Surrogate-model predictions

Task: estimate the surrogate HSE06 result for the nearest-neighbour configuration of the F interstitial and the P-on-O substitution in monoclinic Ga2O3 (remark: shallow levels aren't counted).
Answer: +4/+2 thermodynamic level below the CBM 2.48 eV

Q: What does ML-HSE06 give for a complex of a Fe_Al substitution and a N atom occupying an Al site in wurtzite AlN (remark: shallow levels aren't counted)?
A: The charge transition level (0/-1) below the conduction band minimum is 2.58 eV.

Task: estimate the estimated HSE06 result for a nearest-neighbor pair of phosphorus on the indium site and substitutional boron on the indium sublattice in zinc-blende InP (remark: shallow levels aren't counted).
Answer: ε(+1/0) measured down from the conduction band edge 0.37 eV

Q: What does ML-HSE06 give for one Ta atom in place of a host Ga atom next to Br at a site normally held by N in wurtzite GaN (remark: shallow levels aren't counted)?
A: The charge transition level (+4/+2) below the conduction band minimum is 1.59 eV.